Machine-learning estimates, not calculations

Within ML-estimated r²SCAN+rVV10, the ZrO2(110) [P21/c]/Rb2HgO2(101) [I4/mmm] interface is found to have a W_sep of 1.12 J m⁻².

P21/m NbSe3(10-1) on R-3m NaN3(01-12) was studied in ML-estimated r²SCAN+rVV10 (remark: this method failed a lab check: work of separation), where its W_sep equals 0.25 J m⁻².

Within ML-estimated r²SCAN+rVV10, P6/mmm TiB2(10-12) on I-42d CdSiAs2(101) (remark: this method failed a lab check: work of separation) is found to have a W_sep of 1.89 J m⁻².

the WN(10-10) [P-6m2]/Ti3B4(001) [Immm] interface was studied in ML-estimated r²SCAN+rVV10, where its W_sep equals 3.32 J m⁻².

Within ML-estimated r²SCAN+rVV10, the Ti2GaN(0001) [P63/mmc]/NdPO4(010) [P21/c] interface (remark: this method failed a lab check: work of separation) is found to have a W_sep of 1.68 J m⁻².

the YMg(111) [Pm-3m]/CaHBr(001) [P4/nmm] interface was studied in ML-estimated r²SCAN+rVV10 (remark: this method failed a lab check: work of separation), where its W_sep equals 0.39 J m⁻².

Within ML-estimated r²SCAN+rVV10, the PdHg(110) [P4/mmm]/MoS2(0001) [P63/mmc] interface (remark: this method failed a lab check: work of separation) is found to have a W_sep of 0.55 J m⁻².

I41md NbP(001) on F-43m NiMnSb(100) was studied in ML-estimated r²SCAN+rVV10, where its W_sep equals 3.74 J m⁻².